stack with a mixed oxide of niobium (75%) and tungsten (25%) between amorphous SiO2 and amorphous HfO2 by ML-r²SCAN (remark: a learned potential made the glass; this method failed a lab check; the HfO2 is largely crystalline) => ΔVt -0.226 V
stack with a mixed oxide of ytterbium (75%) and boron (25%) between amorphous SiO2 and amorphous HfO2 by ML-r²SCAN (remark: a learned potential made the glass; this method failed a lab check; the HfO2 is largely crystalline) => ΔVt -0.228 V